Machine-learning estimates, not calculations

At the ML-estimated HSE06 hybrid DFT level, a nearest-neighbor La<sub>Ge</sub>–Mo<sub>Ge</sub> pair in α-quartz GeO<sub>2</sub> [P3<sub>1</sub>21, No. 152] (remark: shallow levels aren't counted) shows a (0/−1) level relative to the valence band maximum of 3.92 eV.
At the ML-estimated HSE06 hybrid DFT level, a nearest-neighbor La<sub>Zr</sub>–Mo<sub>Zr</sub> pair in monoclinic O<sub>2</sub>Zr [P2<sub>1</sub>/c, No. 14] (remark: shallow levels aren't counted) shows a (+2/+1) level relative to the valence band maximum of 0.41 eV.
At the estimated HSE06 hybrid DFT level, a defect pair of scandium on the gallium site and a vanadium interstitial in CuAu-I ordered In<sub>0.5</sub>Ga<sub>0.5</sub>As (an ordered alloy) (remark: shallow levels aren't counted) shows a (+3/+2) level relative to the valence band maximum of 0 eV.
According to ML-estimated HSE06 hybrid DFT, K on Mg's site next to Nb on Mg's site in MgO [Fm-3m] (remark: shallow levels aren't counted) has a (+1/0) level relative to the valence band maximum of 4.1 eV.
According to ML-predicted HSE06 hybrid DFT, a nearest-neighbor F<sub>N</sub>–Co<sub>i</sub> pair in BN [F-43m, No. 216] (remark: shallow levels aren't counted) has a (+2/+1) level relative to the valence band maximum of 2.31 eV.
According to ML-predicted HSE06 hybrid DFT, a nearest-neighbor Cd<sub>La</sub>–Mg<sub>La</sub> pair in hexagonal La<sub>2</sub>O<sub>3</sub> [P-3m1, No. 164] (remark: shallow levels aren't counted) has a (+1/0) level relative to the valence band maximum of 0.76 eV.
According to surrogate HSE06 hybrid DFT, Sc on Al's site next to Zr on Al's site in wurtzite AlN [P63mc] (remark: shallow levels aren't counted) has a (+1/0) level relative to the valence band maximum of 4.26 eV.
According to ML-estimated HSE06 hybrid DFT, a nearest-neighbor Nb<sub>Ga</sub>–Co<sub>i</sub> pair in hexagonal GaN (remark: shallow levels aren't counted) has a (+3/+2) level relative to the valence band maximum of 1.41 eV.
At the ML-HSE06 hybrid DFT level, a nearest-neighbor Nb<sub>Al</sub>–W<sub>Al</sub> pair in alpha-Al<sub>2</sub>O<sub>3</sub> (remark: shallow levels aren't counted) shows a (−1/−2) level relative to the valence band maximum of 7 eV.
According to estimated HSE06 hybrid DFT, Fe on C's site next to interstitial F in C [Fd-3m] (remark: shallow levels aren't counted) has a (0/−1) level relative to the valence band maximum of 2.65 eV.
At the surrogate HSE06 hybrid DFT level, a nearest-neighbor B<sub>In</sub>–La<sub>Ga</sub> pair in GaInO<sub>4</sub>Zn [P2/m, No. 10] (an ordered alloy) (remark: shallow levels aren't counted) shows a (+1/0) level relative to the valence band maximum of 0.63 eV.
According to ML-HSE06 hybrid DFT, a nearest-neighbor C<sub>Zn</sub>–Mn<sub>i</sub> pair in wurtzite OZn (remark: shallow levels aren't counted) has a (+4/+3) level relative to the valence band maximum of 0.63 eV.